A fitted model's guesses for materials that may not exist (not first-principles results)

When non-crystalline Si–La–Ti–O (20.7 at.% Si, 13.9 at.% La, 1.1 at.% Ti and 64.3 at.% O) is calculated with ML-r2SCAN meta-GGA (remark: a learned potential made the glass), the predicted gap with tail states is 4.1 eV.
When amorphous Si57La43 oxynitride with 17% N is calculated with ML-HSE06 hybrid DFT (remark: a learned potential made the glass), the predicted gap with tail states is 4.7 eV.